Fm-3m NiSi2(110) on Pnma Ru2Si(001) was studied in ML-r²SCAN+rVV10, where its contact potential equals 0.02 eV.

monoclinic CuAl(112̄)/cubic Co₂MnSi(110) was studied in ML-r²SCAN+rVV10, where its contact potential equals -0.39 eV.

P6/mmm La10Si8O3(10-10) on Pmn21 TaIrTe4(001) was studied in ML-r²SCAN+rVV10, where its contact potential equals -1.91 eV.

Within ML-r²SCAN+rVV10, hexagonal TaB₂(0001)/Heusler Co₂FeSi(100) is found to have a contact potential of 0.66 eV.

fcc Pt(111)/cementite-type Cr₃C(010) was studied in ML-r²SCAN+rVV10, where its contact potential equals 1.18 eV.

Within ML-r²SCAN+rVV10, cubic PtAl(100)/tetragonal Mn₃Ga(001) is found to have a contact potential of 0.37 eV.

fcc Al(111)/orthorhombic Ag₃Sn(001) was studied in ML-r²SCAN+rVV10, where its contact potential equals -0.29 eV.

Within ML-r²SCAN+rVV10, P41212 Ti5Si4(001) on P6/mmm YCu5(10-10) is found to have a contact potential of 0.05 eV.

Within ML-r²SCAN+rVV10, body-centered tetragonal In(101)/cubic RuAl(100), fit 2 is found to have a contact potential of -0.48 eV.

cubic FeRh(110)/cubic ScAs(100) was studied in ML-r²SCAN+rVV10, where its contact potential equals 0.58 eV.

cubic Cu₃Au(100)/antiperovskite Ti₃InN(100) was studied in ML-r²SCAN+rVV10, where its contact potential equals 0.89 eV.

Cmcm TiSi2(001) on P63/mmc Lu(10-10) was studied in ML-r²SCAN+rVV10, where its contact potential equals 0.94 eV.

Within ML-r²SCAN+rVV10, P21/c Pd7Se2(10-1) on Fd-3m Ti2C(100) is found to have a contact potential of 1.15 eV.

P6/mmm ThIr5(10-10) on Fm-3m Au(100) was studied in ML-r²SCAN+rVV10, where its contact potential equals -0.21 eV.

Within ML-r²SCAN+rVV10, Cmcm Fe3Al2Si4(010) on Cmcm LaRh(010) is found to have a contact potential of 1.58 eV.

C49 ZrSi₂(001)/orthorhombic Ru₅Si₃(010) was studied in ML-r²SCAN+rVV10, where its contact potential equals -0.19 eV.

Fd-3m MgCu2(100) on Cmcm ZrSi2(010), fit 4 was studied in ML-r²SCAN+rVV10, where its contact potential equals -0.82 eV.

Within ML-r²SCAN+rVV10, cubic SrPd₂(100)/cubic AcH₂(111) is found to have a contact potential of 1.49 eV.

Fddd TiGe2(010) on P-3m1 TiSe2(0001) was studied in ML-r²SCAN+rVV10, where its contact potential equals -0.90 eV.

Fm-3m Al(111) on P63/mcm Sc5Ge3(10-10), fit 3 was studied in ML-r²SCAN+rVV10, where its contact potential equals 0.82 eV.

orthorhombic Y₄C₅(010)/cubic ZrRu(110) was studied in ML-r²SCAN+rVV10, where its contact potential equals -1.08 eV.

Within ML-r²SCAN+rVV10, MAX-phase Zr₂InN(0001)/hcp Lu(0001) is found to have a contact potential of 1.03 eV.

hexagonal BaAg₅(101̄0)/hexagonal YB₂(101̄1) was studied in ML-r²SCAN+rVV10, where its contact potential equals 0.59 eV.

Im-3m Li(110) on I4/m Ti5Se4(110) was studied in ML-r²SCAN+rVV10, where its contact potential equals -0.31 eV.